Estimates for ideal, clean interfaces

crystal & method & remark & result \\
\hline
Cu$_3$TaS$_4$ (110) [P-43m] on top of PrScO$_3$ (100) [Pnma] & ML-estimated r²SCAN+rVV10 & - & work of interfacial separation 1.1 J m⁻² \\
Fm-3m Cu(110) on F-43m YNiBi(110) & ML-estimated r²SCAN+rVV10 & this method failed a lab check: work of separation & work of interfacial separation 2.4 J m⁻² \\
WB$_2$ (0001) [P6$_3$/mmc] on top of ThN (111) [Fm-3m] & ML-estimated r²SCAN+rVV10 & - & work of interfacial separation 4.1 J m⁻² \\
Fm-3m Cu(111) on R-3c Ti2O3(11-20) & ML-estimated r²SCAN+rVV10 & - & work of interfacial separation 1.5 J m⁻² \\
P6/mmm NbB2(10-11) on P63/mmc AgCoO2(10-10) & ML-estimated r²SCAN+rVV10 & this method failed a lab check: work of separation & work of interfacial separation 1.4 J m⁻² \\
Zr$_5$Al$_3$C (10-10) [P6$_3$/mcm] on top of Pr$_2$O$_3$ (0001) [P-3m1] & ML-estimated r²SCAN+rVV10 & this method failed a lab check: work of separation & work of interfacial separation 1.6 J m⁻² \\
Sr (111)/N-terminated TaN (10−12) (tungsten carbide type) & ML-estimated r²SCAN+rVV10 & this method has passed no lab check, and failed one on pairs that react & work of separation (WoS) 2.1 J m⁻² \\
Fm-3m Ir2P(100) on P-3m1 ZrSe2(0001) & ML-estimated r²SCAN+rVV10 & this method failed a lab check: work of separation & work of interfacial separation 1.6 J m⁻² \\
Ta$_2$N (10-10) [P-31m] on top of Mg (0001) [P6$_3$/mmc] & ML-estimated r²SCAN+rVV10 & - & work of interfacial separation 2.5 J m⁻² \\
RuAl (110)/Ga$_2$O$_3$ (0001) (corundum type) & ML-estimated r²SCAN+rVV10 & this method failed a lab check: a work of adhesion's change between two substrates & work of separation (WoS) 1.6 J m⁻² \\
Zn$_2$PN$_3$ (100) [Cmc2$_1$] on top of AgScO$_2$ (0001) [R-3m] & ML-estimated r²SCAN+rVV10 & - & work of interfacial separation 1.6 J m⁻² \\
K$_2$Te (110) [Fm-3m] on top of CuGaSe$_2$ (110) [I-42d] & ML-estimated r²SCAN+rVV10 & - & work of interfacial separation 0.6 J m⁻² \\
ZrTe$_5$ (010) [Cmcm] on top of PdHg (110) [P4/mmm] & ML-estimated r²SCAN+rVV10 & - & work of interfacial separation 0.7 J m⁻² \\
GaN (110) [F-43m] on top of GdScO$_3$ (100) [Pnma] & ML-estimated r²SCAN+rVV10 & - & work of interfacial separation 2 J m⁻² \\
Co$_2$MnSn (100) [Fm-3m] on top of Mo (100) [Im-3m] & ML-estimated r²SCAN+rVV10 & - & work of interfacial separation 4.9 J m⁻² \\
SnO (001) [P4/nmm] on top of SrCaSn (001) [Pnma] & ML-estimated r²SCAN+rVV10 & - & work of interfacial separation 0.5 J m⁻² \\
Ta$_3$Al$_2$C (100) [P4$_1$32] on top of Ru$_2$Si (010) [Pnma] & ML-estimated r²SCAN+rVV10 & - & work of interfacial separation 4.4 J m⁻² \\
CuAu (101) [P4/mmm] on top of CdSe (100) [F-43m] & ML-estimated r²SCAN+rVV10 & this method failed a lab check: work of separation & work of interfacial separation 1 J m⁻² \\
Cmce P(010) on Fddd Ag2SO4(011) & ML-estimated r²SCAN+rVV10 & - & work of interfacial separation 0.7 J m⁻² \\
R-3m Sb(0001) on Fd-3m PrPt2(100) & ML-estimated r²SCAN+rVV10 & - & work of interfacial separation 1.8 J m⁻² \\
TeO$_3$ (0001) [R-3c] on top of Se (10-10) [P3$_1$21] & ML-estimated r²SCAN+rVV10 & - & work of interfacial separation 1.5 J m⁻² \\
Cmcm YGe(001) on P6/mmm MgB2(10-11) & ML-estimated r²SCAN+rVV10 & - & work of interfacial separation 1.7 J m⁻² \\
Au (111) [Fm-3m] on top of Bi$_4$Se$_3$ (0001) [R-3m] & ML-estimated r²SCAN+rVV10 & - & work of interfacial separation 0.9 J m⁻² \\
ScGe$_2$ (010) [Cmcm] on top of YRh$_2$ (100) [Fd-3m] & ML-estimated r²SCAN+rVV10 & - & work of interfacial separation 3.7 J m⁻² \\